Neural-network predictions for materials that may not exist.

We ran ML-r2SCAN on Yb3Sn4 in P4/mmm, No. 123 and found that its heat of formation is -0.66 eV/atom.
We ran ML-r2SCAN on Sr2RhZn3Sn4 in P-4m2 and found that its heat of formation is -0.43 eV/atom.